| Crystal | Theory | Remark | Ev(In₀.₇₅Ga₀.₂₅As) - Ev(In₀.₈₇₅Ga₀.₁₂₅As) [eV] |
|---|---|---|---|
| Ga₀.₂₅In₀.₇₅As/Ga₀.₁₂₅In₀.₈₇₅As (substrate: InP(001)) | ML-HSE06 with spin–orbit coupling | this method failed a lab check | -0.04 |